Surrogate-model predictions

Calculations on a P42/m PdS(110)/Pnma Ca3SiO(100) stack with ML-estimated r2SCAN+rVV10 yield a work of separation of 2.11 J/m².

Calculations on a Fd-3m SrPd2(110)/Cmcm ZrGe2(010) stack with ML-estimated r2SCAN+rVV10 yield a work of separation of 2.73 J/m².

Calculations on an I41/amd TaBO4(100)/Pm-3m KZnF3(110) stack with ML-estimated r2SCAN+rVV10 yield a work of separation of 1.81 J/m².

With ML-estimated r2SCAN+rVV10, we obtain for a Pm-3m MgAg(100)/Pbcn V2C(010) stack a work of separation of 2.56 J/m².

With ML-estimated r2SCAN+rVV10, we obtain for Cmcm YGe(001) on P63/mmc NbSe2(0001) a work of separation of 1.33 J/m².

With ML-estimated r2SCAN+rVV10, we obtain for a P42/mnm MoO2(101)/Ibam V6Si5(010) stack a work of separation of 2.71 J/m².

With ML-estimated r2SCAN+rVV10, we obtain for P63/mcm Y5Ge3(0001) on P63/mmc Ta4AlC3(0001) a work of separation of 3.41 J/m².

Calculations on Nb(110) on Mo2C(101) (ζ-Fe2N structure) with ML-estimated r2SCAN+rVV10 (remark: this method has passed no lab check, and failed one on pairs that react) yield a work of separation of 4.65 J/m².

Calculations on a P63/mmc Ru(10-10)/Fd-3m SrPd2(100) stack with ML-estimated r2SCAN+rVV10 yield a work of separation of 3.21 J/m².

Calculations on Fm-3m YPo(100) on I4/mmm Sr4As2O(001) with ML-estimated r2SCAN+rVV10 (remark: this method failed a lab check: work of separation) yield a work of separation of 0.32 J/m².

With ML-estimated r2SCAN+rVV10, we obtain for Immm Nb3B4(101) on P-3m1 SnS2(0001) (remark: this method failed a lab check: work of separation) a work of separation of 2.29 J/m².

With ML-estimated r2SCAN+rVV10, we obtain for a Pnma Cr3C(010)/R-3m Bi3Se4(0001) stack a work of separation of 3.2 J/m².